# Surrogate-model predictions for known or invented materials (not simulated directly)

Compound	Symmetry	Case	Method	Remark	Result
cubic Ni5Mo3	Im-3m	-	ML-r2SCAN, from the Fermi surface	-	average unscreened plasma frequency 4.44 eV
Cmcm YGe(001) on Pm-3m BaZrO3(100)	-	-	ML-r2SCAN+rVV10	this method failed a lab check	ideal work of separation (W_sep) 1.46 J m-2
interface between a-Ho0.9Mg0.1O1.45 and GaN	-	-	ML-r2SCAN with hybrid band edges	a learned potential made the glass; this method failed a lab check; 4f levels left out	conduction-band offset ΔEc (barrier for electrons) 1.27 eV
rutile-type cobalt(II) fluoride	-	for T = 300 K	ML-r2SCAN+U	-	isotopically pure lattice thermal conductivity 10.9 W/m-K